Throughout this document, values are a machine-learned model's estimates of what the named functional would produce, not calculations or measurements. Some random noise has been added.

If you need the film-substrate work of separation (including relaxation, with the impurity remaining on the surface where it is more stable) for an overlayer of Ni(111) on tetragonal zirconia-type ZrO2(101) with P at 0.56 monolayer coverage at the buried interface (remark: not checked against measurements), ML-estimated r2SCAN gives 0.3 J/m2.
Estimated relaxed interfacial work of separation for an overlayer of TiN(001) on Al-ended 211 MAX-type Ti2AlC(0001) with H at 7.2 atoms per nm² at the buried interface (remark: this method has passed no lab check, and failed one on pairs that react) (ML-estimated r2SCAN+rVV10): about 1.31 J/m².
The entry for the Al(001)/MoSi2(001) (molybdenum disilicide structure) interface with 13.0 C atoms per square nanometre (remark: not checked against measurements) records the ML-estimated r2SCAN relaxed film-substrate work of separation as about 0.8 J/m2.
When Pt(111) on CeO2(111) (fluorite structure) with a sheet density of 6.7e14 N atoms per cm² between them (remark: this method failed a lab check: a work of adhesion's change between two substrates) is treated with ML-estimated r2SCAN+rVV10, the relaxed work of separation (impurity left on the energetically preferred surface) is 0.8 J/m2.
In the case of an interface holding Cr impurities at 1.1e15 cm⁻² between Cu(001) and YOF(0001) (rhombohedral oxyfluoride structure) (remark: this method failed a lab check: a work of adhesion's change between two substrates), the work of separation from ML-estimated r2SCAN+rVV10 is 0.8 J/m².
ML-estimated r2SCAN work of separation (relaxed, with the impurity staying on whichever surface gives the lower energy) for an overlayer of Al(111) on molybdenum disilicide-type MoSi2(001) with an amount of F equivalent to 2/3 ML at the buried interface (remark: not checked against measurements): 0.4 J/m2.
The entry for the interface between Co(0001) and rock salt-type BaO(001) containing 3.9e14 atoms/cm² of Zr (remark: not checked against measurements) records the ML-estimated r2SCAN relaxed interfacial work of separation as 1.3 J/m2.
For the Cu(111)/Co2Si-type Ni2Si(210) junction incorporating Cr impurities at 6.4e14 cm⁻² (remark: not checked against measurements), ML-estimated r2SCAN gives the interfacial work of separation as 2.43 J/m2.
In this work, the work of separation (relaxed separated slabs minus the joined interface, per unit area, with the impurity on its preferred side) for Pd(111) deposited over 0.13 ML of F on BaO-ended BaSnO3(001) (cubic perovskite structure) (remark: this method failed a lab check: a work of adhesion's change between two substrates) at the ML-estimated r2SCAN+rVV10 level is about 0.9 J/m².
